These calculated values have been blurred a little, so none is exact.

The entry for Sn substituting for In next to Sn substituting for In (SnIn–SnIn) in cubic indium(III) phosphide (No. 216) records the approximate HSE06 pairing energy for neutral defects (energy released on pairing) as -0.6 eV.
The approximate r2SCAN with HSE06 band edges number for the E_F − E_v at the interface of Mo2B/3C-SiC(001) (remark: this method failed its lab check) is about 1.55 eV.
Density functional theory with approximate HSE06 puts the metastable (2+/+) defect level below the bottom of the conduction band for Ta on Hf's site next to interstitial O in HfZrO4 (Pc, an ordered alloy) at about 4.96 eV.
The approximate HSE06 number for the metastable (+/0) defect level below the bottom of the conduction band of F on O's site next to Sr on Hf's site in HfZrO4 (Pc, an ordered alloy) (remark: the host may rearrange around F_O–Sr_Hf(+1)) is about 4.6 eV.
Note that the approximate r²SCAN grain boundary segregation energy per defect for a Σ9(114) grain boundary in Mo, second form, with its roomy atom taken out and its tight atom taken out is about -3.55 eV.
The E_seg (relative to bulk GaAs) obtained with approximate r²SCAN for Sb in place of As at the interface of Al0.5Ga0.5As on GaAs(001) (1.56×10¹⁴ per cm²) is about 0.0 eV.
The table lists the approximate r²SCAN single-vacancy formation energy for the Ni–vacancy pair moving on the Ag sublattice in fcc elemental silver as about 1.04 eV.
Within the approximate HSE06 + SOC approximation, the ΔSBH for electrons for Sb for Ge in plane 4 (site 3, with 1 Ge and 3 Si as neighbours) at a contact of amorphous Ti0.50(Si,Ge)0.50 on Si0.5Ge0.5, sample 4 takes the value about -0.71 eV.
We consider the ZnSe/Mg0.6875Zn0.3125Se heterojunction, coherently strained to (110)-oriented GaAs, for which the approximate HSE06 + SOC E_c(Zn0.3125Mg0.6875Se) - E_c(ZnSe) is about 0.13 eV.
Result for S for Si in the film (site 3, with 7 Ti and 1 Si as neighbours) at a contact of amorphous Ti0.50Si0.50 on Si, sample 7, approximate r2SCAN (VASP, relaxed) level, E_seg (bulk → site): -2.4 eV.
For Mg substituting for Hf next to S substituting for O (MgHf–SO) in m-hafnium dioxide, the approximate HSE06 metastable (2+/+) defect level below the bottom of the conduction band is about 2.00 eV.
The upper limit on E_mig for 3D diffusion that approximate r²SCAN assigns to As migration by the interstitial mechanism in HfZrO4 (Pc, ordered ferroelectric, charge +5) is about 3.62 eV.
System: Al substituting for Si next to P substituting for Si (AlSi–PSi) in 3C-carborundum (remark: Al_Si(0) may not be converged); functional: approximate HSE06; pairing energy for neutral defects (energy released on pairing): about 2.20 eV.
We consider Ge substituting for Zr next to N substituting for O (GeZr–NO) in monoclinic zirconium oxide, for which the approximate r²SCAN (3+/+) defect level above the top of the valence band is 1.3 eV.
